# Surrogate-model predictions (not first-principles results)

When a-Si0.84Sr0.16O1.653N0.124 is calculated with ML-r²SCAN (remark: a learned potential made the glass), the predicted band gap Eg including band-tail states is 3.84 eV.
We ran ML-r²SCAN on a-Al0.55Si0.33La0.12O0.958N0.472 (remark: a learned potential made the glass) and found that its predicted band gap Eg including band-tail states is 3.17 eV.
We ran ML-HSE on amorphous Si64Al21Sr15 oxynitride with 8% N (remark: a learned potential made the glass) and found that its predicted band gap Eg including band-tail states is 4.93 eV.
When amorphous As83Al17 oxide is calculated with ML-HSE (remark: a learned potential made the glass), the predicted band gap Eg including band-tail states is 4.53 eV.
When a-Ge22As7Sb17Se54 is calculated with ML-HSE (remark: a learned potential made the glass), the predicted band gap excluding tail states is 1.91 eV.
When amorphous 29.1Ta2O5-50.7SiO2-12.7Al2O3-7.5Sc2O3 (mol%) is calculated with ML-HSE (remark: a learned potential made the glass), the predicted band gap Eg including band-tail states is 5.01 eV.
When a-Ga44Sb26Se30 is calculated with ML-HSE (remark: a learned potential made the glass), the predicted band gap excluding tail states is 1.73 eV.
When a-Sc0.64Si0.36O1.463N0.145 is calculated with ML-r²SCAN (remark: a learned potential made the glass), the predicted band gap Eg including band-tail states is 3.63 eV.
We ran ML-HSE on a-Ga11Te36Se53 (remark: a learned potential made the glass) and found that its predicted band gap excluding tail states is 1.47 eV.
When a-Si33Sb11Te37S19 is calculated with ML-r²SCAN+D3 (remark: a learned potential made the glass), the predicted band gap excluding tail states is 1.55 eV.
When amorphous Sb22Se62S16 is calculated with ML-r²SCAN+D3 (remark: a learned potential made the glass), the predicted band gap excluding tail states is 1.11 eV.
We ran ML-HSE on a-Al0.66Si0.34O0.835N0.557 (remark: a learned potential made the glass) and found that its predicted band gap Eg including band-tail states is 4.14 eV.